## As2SeS2 (P21/c), F on S's site, in the growth that favours it most
ML-r2SCAN with HSE06 band edges results
remark: further charges may be stable
formation energy with Fermi level in mid gap: 0.96 eV

## glassy As20Sb36Se6Si11Te27
ML-hybrid DFT (HSE06) results
remark: a learned potential made the glass
estimated gap without tail states: 1.37 eV

## LuGa2 (Cmcm), neutral Ga vacancy, Ga-rich
ML-DFT (r2SCAN) results
defect formation energy: 1.44 eV

## (10-14)-oriented ordered SrTe0.5S0.5 surface (R-3m, no. 166)
ML-r2SCAN+rVV10 results
ionization energy: 4.42 eV

## Ta3Sn on a Si(110) substrate
ML-DFT (r2SCAN) results
interface energy: 0.46 J/m²

## ScCo on a Ga2AsP(110) substrate
ML-r2SCAN with HSE06 band edges results
remark: this method failed a lab check
electron barrier: 0.82 eV

## tetragonal CdZnTe2(100) [zincblende (110)]/tetragonal Si3Ge(112) [diamond structure (110)] stack
ML-r2SCAN+rVV10 with HSE06 band edges results
valence offset (film less substrate): -0.62 eV

## C10H14Cl4 (P21, no. 4)
ML-hybrid DFT (HSE06) results
estimated band gap: 5.79 eV